Predictions of a model fitted to DFT for materials that may not exist.

formula & theory & remark & electron barrier [eV] \\
\hline
GaN(000$\bar{1}$) contacted by VSi$_2$ & ML-r2SCAN with HSE06 band edges & this method failed a lab check & 0.10 \\
SrGe on ZnO(10-10) & ML-r2SCAN with HSE06 band edges & this method failed a lab check & -0.37 \\
V3Pd on 6H-SiC(000-1) & ML-r2SCAN with HSE06 band edges & this method failed a lab check & 1.04 \\
Ge(001) contacted by ZrRu$_2$ & ML-r2SCAN with HSE06 band edges & this method failed a lab check & 0.45 \\
Ga$_2$AsP(001) contacted by NiGa & ML-r2SCAN with HSE06 band edges & this method failed a lab check & 1.13 \\
AlN(0001) contacted by CoGa & ML-r2SCAN with HSE06 band edges & this method failed a lab check & 2.47 \\
CuS2 on Si(110), with segregated Al & ML-r2SCAN with HSE06 band edges & this method failed a lab check & 0.32 \\
Ta2AlC on AlGaSb2(001) & ML-r2SCAN with HSE06 band edges & this method failed a lab check & 0.35 \\
Nb5Te4 on 6H-SiC(0001) & ML-r2SCAN with HSE06 band edges & this method failed a lab check & 0.55 \\
AlGaN$_2$(000$\bar{1}$) contacted by Pd$_2$As & ML-r2SCAN with HSE06 band edges & this method failed a lab check & 2.99 \\
Si(111) contacted by YAg & ML-r2SCAN with HSE06 band edges & this method failed a lab check & 0.22 \\
ZnO(000$\bar{1}$) contacted by MgY & ML-r2SCAN with HSE06 band edges & this method failed a lab check & -0.12 \\
AlN(10$\bar{1}$0) contacted by Gd$_3$Si$_5$ & ML-r2SCAN with HSE06 band edges & this method failed a lab check; 4f levels left out & 2.40 \\
YZn12 on Ge(110) & ML-r2SCAN with HSE06 band edges & this method failed a lab check & 0.50 \\
AlGaAs$_2$(001) contacted by NiZn & ML-r2SCAN with HSE06 band edges & this method failed a lab check & 0.90 \\
Si(110) contacted by ZrCr$_2$ & ML-r2SCAN with HSE06 band edges & this method failed a lab check & 0.37 \\